Surrogate-model predictions

[ML-predicted HSE06] monoclinic HfO2 (P21/c), Fe–N complex (Fe_{i}–N_{O}): binding energy E_b (positive means attraction) for N_{O}′ + Fe_{i}^••• → (N_{O}-Fe_{i})^•• = 1.73 eV